Surrogate-model predictions for known or invented materials (not calculations).

## amorphous Si44Ge30Pr26 oxide
ML-r2SCAN+rVV10 results
remark: a learned potential made the glass
E: 69 GPa

## PbPd4In2Ti3 [No. 5]
ML-r²SCAN results
bulk modulus K: 130 GPa

## In8ReAs7F48 [No. 1]
ML-r²SCAN results
bulk modulus K: 10.0 GPa

## cubic ZnS(100)/cubic AlAs(110)
ML-r2SCAN+rVV10 results
remark: this method failed a lab check
interfacial work of separation: 1.08 J/m²

## orthorhombic AlAgO2, Cl_O defect
ML-DD-RSH-CAM results
remark: further charges may be stable
acceptor level (-/0) above E_v: 3.99 eV

## SnHfS4 [No. 12]
ML-r2SCAN+rVV10 results
predicted bandgap energy: 0.64 eV

## Au, Sn as a dilute alloying solute
ML-r²SCAN results
solution energy relative to the elemental solute: 0.10 eV

## amorphous As50Si24Te26
ML-r2SCAN+rVV10 results
remark: a learned potential made the glass
E: 27.2 GPa

## EuAsO2I [P63/mcm]
ML-HSE results
predicted bandgap energy: 2.35 eV

## Ga2TeS2 [No. 109], Mg_Ga defect, optimal growth conditions for forming the defect
ML-r2SCAN+rVV10 with HSE06 band edges results
remark: further charges may be stable
defect formation enthalpy with the Fermi energy at midgap: 0.62 eV

## CaMg2Ga [P4/nmm]
ML-r²SCAN results
formation enthalpy: -0.26 eV per atom

## FeSi4As4 [No. 1], Se_As defect
ML-r2SCAN with HSE06 band edges results
remark: further charges may be stable
donor level (0/+) above E_v: 1.69 eV